Estimates only: a machine-learned model predicted what each named method would give, and no value below is a calculation or measurement. Some random noise has been added.

We consider Mo on Si's site next to interstitial vanadium in diamond cubic Si (Fd-3m), for which the ML-predicted HSE binding energy (positive if they attract) (between neutral defects) is 2.2 eV.
Evaluating the Eb for neutral defects (energy cost of separating the pair) for a gold–manganese defect pair (Au_i–Mn_i) in diamond-cubic Ge (Fd-3m) with ML-predicted HSE gives 0.6 eV.
Estimated interstitial binding energy (relative to the existing neutral cluster and a distant neutral interstitial, positive if bound) for interstitial Ta added to a dopant-vacancy complex of composition Ga2V in Ge (ML-predicted HSE): 2.7 eV.
For Be on Ge's site next to Fe on Ge's site in zinc-blende SiGe (F-43m, an ordered alloy), the ML-predicted HSE complex binding energy for neutral pair from neutral constituents (positive means attraction) is 0.3 eV.
For an oxygen–silver defect pair (O_{Ge}–Ag_{i}) in zinc-blende SiGe (chemically ordered alloy), ML-predicted HSE gives the binding energy of the complex (> 0 is attractive) for neutral pair from neutral constituents as 2.2 eV.
What does ML-predicted HSE give for the binding energy of the complex (positive means attraction) for neutral defects of an Ag-for-Ge substitution paired with a Na-for-Si substitution in zinc-blende Si<sub>0.5</sub>Ge<sub>0.5</sub> (ordered alloy phase)? 1.8 eV.
Method: ML-predicted HSE; property: pair binding energy (neutral defects, positive if bound); structure: copper in an interstitial position complexed with substitutional vanadium in diamond-cubic germanium (#227); value: about 1.7 eV.
The predicted interstitial binding energy (relative to the existing neutral cluster and a distant neutral interstitial, positive if bound) for the complex formed when an extra Fe atom between lattice sites joins a vacancy whose nearest neighbours include four Se in diamond cubic silicon, using ML-predicted HSE, is about 1.2 eV.
In this work, the complex binding energy (positive if bound) for neutral pair from neutral constituents for Mn on Si's site next to interstitial Pt in diamond cubic Si (Fd-3m) at the ML-predicted HSE level is 2.76 eV.
For Mn on Ge's site next to interstitial Zn in zinc-blende SiGe (F-43m, an ordered alloy), the ML-predicted HSE binding energy (positive if they attract) (between neutral defects) is 2.7 eV.
